According to ML-r2SCAN+rVV10, an isolated Al solute atom in monoclinic Ga (C2/m, #12) has a solution energy relative to the elemental solute of 0.31 eV.
According to ML-DFT-r2SCAN, an isolated Pt solute atom in hexagonal U (P6<sub>3</sub>/mmc, #194) has a solution energy relative to the elemental solute of -1.22 eV.
According to ML-DFT-r2SCAN, a dilute Sc solute in Mn (I-43m) has a solution energy relative to the elemental solute of -0.26 eV.
At the ML-DFT-r2SCAN level, an isolated Ni solute atom in face-centered cubic Au shows a solution energy relative to the elemental solute of 0.54 eV.